Values estimated by a neural network for real and hypothetical materials (not simulated directly).

Task: estimate the ML-r²SCAN result for a crystalline Tc3Pt gate on ZrO2 (remark: a learned potential made the glass).
Answer: rigid work of separation 2.3 J m-2

Task: estimate the ML-r²SCAN result for a crystalline AgHf gate on ZrO2, interfacial oxygen 2 nm⁻² (remark: a learned potential made the glass).
Answer: rigid work of separation 3.9 J m-2

Q: What does ML-r²SCAN give for a MoTi gate on Al2O3 (remark: a learned potential made the glass)?
A: The rigid work of separation is 3.3 J m-2.

Task: estimate the ML-r²SCAN result for a CuBe gate on ZrO2 (remark: a learned potential made the glass).
Answer: rigid work of separation 2.7 J m-2

Task: estimate the ML-r²SCAN result for a crystalline Mo3Ni gate on HfSiO4 (remark: a learned potential made the glass).
Answer: rigid work of separation 1.7 J m-2

Q: What does ML-r²SCAN give for a largely disordered AlZr gate on ZrO2, interfacial oxygen 4.5 nm⁻² (remark: a learned potential made the glass)?
A: The rigid work of separation is 3.4 J m-2.

Q: What does ML-r²SCAN give for a largely disordered AuLa gate on Al2O3 (remark: a learned potential made the glass)?
A: The rigid work of separation is 3.2 J m-2.

Task: estimate the ML-r²SCAN result for a crystalline PbSr gate on Al2O3, interfacial oxygen 2 nm⁻² (remark: a learned potential made the glass).
Answer: rigid work of separation 2.2 J m-2

Task: estimate the ML-r²SCAN result for a largely disordered LuZn gate on ZrO2 (remark: a learned potential made the glass).
Answer: rigid work of separation 4.4 J m-2

Task: estimate the ML-r²SCAN result for a PtCu gate on Al2O3 (remark: a learned potential made the glass).
Answer: rigid work of separation 1.4 J m-2

Task: estimate the ML-r²SCAN result for a Ta3Ag gate on HfO2 (remark: a learned potential made the glass).
Answer: rigid work of separation 1.8 J m-2

Task: estimate the ML-r²SCAN result for crystalline Hf3Al on amorphous HfO2 with 7 O/nm² between them (remark: a learned potential made the glass).
Answer: rigid work of separation 3.1 J m-2

Q: What does ML-r²SCAN give for IrFe on amorphous HfO2 (remark: a learned potential made the glass)?
A: The rigid work of separation is 2.2 J m-2.

Q: What does ML-r²SCAN give for a Mo3Pt gate on HfSiO4 (remark: a learned potential made the glass)?
A: The rigid work of separation is 1.6 J m-2.

Q: What does ML-r²SCAN give for a Hf3In gate on HfO2 (remark: a learned potential made the glass)?
A: The rigid work of separation is 3.0 J m-2.

Q: What does ML-r²SCAN give for a Ta3Sb gate on Al2O3 (remark: a learned potential made the glass)?
A: The rigid work of separation is 0.7 J m-2.

Task: estimate the ML-r²SCAN result for an AgPt gate on Al2O3 (remark: a learned potential made the glass).
Answer: rigid work of separation 0.8 J m-2

Task: estimate the ML-r²SCAN result for a largely disordered BaTi gate on HfO2, interfacial oxygen 2 nm⁻² (remark: a learned potential made the glass).
Answer: rigid work of separation 3.1 J m-2

Task: estimate the ML-r²SCAN result for AgIr on amorphous SiO2 (remark: a learned potential made the glass).
Answer: rigid work of separation 0.3 J m-2

Q: What does ML-r²SCAN give for a crystalline IrRu gate on Al2O3, interfacial oxygen 2 nm⁻² (remark: a learned potential made the glass)?
A: The rigid work of separation is 1.4 J m-2.

Q: What does ML-r²SCAN give for largely disordered MgSr on amorphous ZrO2 with 4.5 O/nm² between them (remark: a learned potential made the glass)?
A: The rigid work of separation is 3.7 J m-2.

Q: What does ML-r²SCAN give for a MoRh gate on Al2O3 (remark: a learned potential made the glass)?
A: The rigid work of separation is 1.9 J m-2.

Q: What does ML-r²SCAN give for a Tc3Cu gate on ZrO2 (remark: a learned potential made the glass)?
A: The rigid work of separation is 2.2 J m-2.

Task: estimate the ML-r²SCAN result for an AlSn gate on SiO2 (remark: a learned potential made the glass).
Answer: rigid work of separation 0.3 J m-2

Task: estimate the ML-r²SCAN result for a largely disordered AuBa gate on HfSiO4 (remark: a learned potential made the glass).
Answer: rigid work of separation 2.1 J m-2

Q: What does ML-r²SCAN give for a Sb3W gate on HfO2, interfacial oxygen 2 nm⁻² (remark: a learned potential made the glass)?
A: The rigid work of separation is 1.1 J m-2.

Q: What does ML-r²SCAN give for a Co3Ni gate on HfSiO4, interfacial oxygen 4.5 nm⁻² (remark: a learned potential made the glass)?
A: The rigid work of separation is 1.5 J m-2.

Task: estimate the ML-r²SCAN result for an IrMo gate on ZrO2 (remark: a learned potential made the glass).
Answer: rigid work of separation 3.0 J m-2

Task: estimate the ML-r²SCAN result for crystalline Ti on amorphous ZrO2 (remark: a learned potential made the glass).
Answer: rigid work of separation 5.0 J m-2

Task: estimate the ML-r²SCAN result for a crystalline Cd3Pb gate on ZrO2 (remark: a learned potential made the glass).
Answer: rigid work of separation 0.4 J m-2

Task: estimate the ML-r²SCAN result for largely disordered IrPb on amorphous Al2O3 with 7 O/nm² between them (remark: a learned potential made the glass).
Answer: rigid work of separation 1.7 J m-2

Q: What does ML-r²SCAN give for NbBa on amorphous SiO2 (remark: a learned potential made the glass)?
A: The rigid work of separation is 2.5 J m-2.